# Estimates from a network trained on simulations (not simulated directly)

- interface of AlAsSb (Sb fraction 0.875) with InGaSb (In fraction 0.6875) on a (110) InSb substrate: ML-HSE06 with spin–orbit coupling (remark: this method failed a lab check) valence-band offset (AlAs0.125Sb0.875 minus In0.6875Ga0.3125Sb) -0.28 eV
- monoclinic AgZnGaS₃ in No. 8, Nd dopant on an Ag site: ML-r2SCAN+rVV10 with HSE06 band edges (remark: further charges may be stable; 4f levels left out) transition level ε(+1/0) measured from the VBM 1.72 eV
- Cd solute in Mo at 900 K: ML-DFT (r2SCAN) Gibbs free energy of grain boundary segregation -0.97 eV
- Cu(111) on Ni2Si(210) (Co2Si structure): ML-r2SCAN+rVV10 (remark: this method failed a lab check) separation work 3.44 J/m²